- Ti2SnMo(AsO4)6 [R3]: ML-r2SCAN+U+rVV10 predicted energy band gap 2.91 eV
- Ca0.5Sr0.5SnO3/BaSnO3 heterojunction, coherently strained to (001)-oriented SrTiO3: an ML model of a dielectric-dependent hybrid + SOC (remark: this method failed a lab check) hole barrier from Sr0.5Ca0.5SnO3 into BaSnO3 -0.11 eV
- C6H12F6N2OSi [No. 4]: ML-r2SCAN+rVV10 electron band mass 9.2 m₀
- cubic Xe(111) deposited on InSe(0001) [P63/mmc]: ML-r2SCAN+rVV10 with HSE06 band edges hole barrier from Xe into InSe -2.43 eV
- K2Ca2Mg [P-3m1], (11-20) surface: ML-RPBE CO adsorption energy (RPBE) -0.77 eV
- Li3SbBr2Cl6 [No. 12]: ML-r2SCAN+rVV10 hole effective mass 2.19 m₀
- BaO-ended BaSnO3(001) with a Rh(111) overlayer: ML-r2SCAN+rVV10 with HSE06 band edges electron injection barrier 0.06 eV
- Zn2YNaCs2O5 [No. 46]: ML-r2SCAN, quasi-harmonic to first order average linear CTE at 300 K (r2SCAN) 13.9 10⁻⁶/K
- MgScTiO5 [Cc]: ML-r2SCAN+U predicted energy band gap 1.41 eV
- Cu5Y(10-10) surface [No. 191]: ML-RPBE OH adsorption energy (RPBE) -1.92 eV
- CuCsS6(1-10) surface [No. 2]: ML-r2SCAN+rVV10 ionization potential 4.36 eV
- melt-quenched amorphous SiO2–P2O5–ZrO2 (58.1 mol% SiO2, 16.3 mol% P2O5, 25.6 mol% ZrO2): ML-r²SCAN (remark: a learned potential made the glass) static relative permittivity εr 6.04
- Ga12As3Se7S3 [No. 194]: ML-r²SCAN electronic dielectric permittivity εel (r2SCAN meta-GGA) 7.14
- aluminium tantalate (AlTaO4) [No. 12], Mn replacing Al: ML-DD-RSH-CAM (remark: further charges may be stable) charge-state transition level (0/+) referenced to the VBM 2.46 eV
- Ga2Mg3Se6 [No. 12]: ML-r²SCAN predicted energy band gap 1.26 eV
- ZnCdHg2S4 [No. 82], temperature: 300: ML-r2SCAN+rVV10 Tr(κL)/3 of the isotopically pure material at 300 K (BTE, r2SCAN functional) 0.79 W/m·K